Output of a DFT surrogate for possibly hypothetical materials:

When gallium-site iron (Fe$_{\mathrm{Ga}}$) in orthorhombic BaNdGaO$_4$ (P2$_1$2$_1$2$_1$, orthorhombic) is calculated with ML-r²SCAN with HSE06 band edges (remark: further charges may be stable; 4f levels left out), the (1+/0) level relative to the valence band maximum is 1.57 eV.